Zn$_{14}$Cr$_7$Sb$_7$TeO$_{44}$ [No. 1]
functional: ML-r²SCAN+U
remark: without LO-TO splitting
top zone-centre optical mode: 759 cm-1

ordered Cs$_{0.125}$Rb$_{0.875}$Au [No. 64]
functional: ML-DFT (r2SCAN)
remark: without LO-TO splitting
top zone-centre optical mode: 134 cm-1

cubic Cr$_3$B$_7$O$_{13}$Cl boracite
functional: ML-r²SCAN+U
remark: without LO-TO splitting
top zone-centre optical mode: 1246 cm-1

RuPd2 [Cmm2]
functional: ML-DFT (r2SCAN)
remark: without LO-TO splitting
top zone-centre optical mode: 232 cm-1

Ba$_4$AlIr$_2$O$_{10}$ [No. 36]
functional: ML-hybrid DFT (HSE06)
remark: without LO-TO splitting
top zone-centre optical mode: 816 cm-1

MgAl2SiAs4 [Pmc21]
functional: ML-r²SCANh
remark: without LO-TO splitting
top zone-centre optical mode: 419 cm-1

ScTi2O4 [I41/a]
functional: ML-r²SCAN+U
remark: without LO-TO splitting
top zone-centre optical mode: 625 cm-1

SrMg$_5$Ta$_2$O$_2$N$_6$ [No. 100]
functional: ML-DFT (r2SCAN)
remark: without LO-TO splitting
top zone-centre optical mode: 834 cm-1

SrLaZnNbO$_6$ [No. 1]
functional: ML-DFT (r2SCAN)
remark: without LO-TO splitting
top zone-centre optical mode: 770 cm-1

Sr$_2$MnCrN$_4$ [No. 59]
functional: ML-DFT (r2SCAN)
remark: without LO-TO splitting
top zone-centre optical mode: 841 cm-1

Ba$_2$Al$_8$Zn$_3$Te$_2$As$_{10}$ [No. 72]
functional: ML-r²SCAN+rVV10
remark: without LO-TO splitting
top zone-centre optical mode: 392 cm-1

SmTaON2 [Pmn21]
functional: ML-DFT (r2SCAN)
remark: without LO-TO splitting
top zone-centre optical mode: 882 cm-1